# Machine-learning estimates for known or invented materials (not simulated directly)

tantalum aluminum antimonide (Ta5AlSb2) (#140), (111) slab; ML-r2SCAN+rVV10; work function: 4.18 eV